Estimates for ideal, clean interfaces

cubic HgF2 (110)/rhombohedral Sr2NBr (10-14) interface / surrogate r²SCAN+rVV10 / interfacial work of separation 2 J/m²
R-3c Ga2O3(0001) on R-3m Ge4As2Te7(0001) / surrogate r²SCAN+rVV10 / interfacial work of separation 0.5 J/m²
Sr (111)/MoN (0001) interface / surrogate r²SCAN+rVV10 (remark: this method has passed no lab check, and failed one on pairs that react) / interfacial work of separation 2.8 J/m²
cubic MgPd (111)/cubic ScAl3 (111) interface / surrogate r²SCAN+rVV10 / interfacial work of separation 2.9 J/m²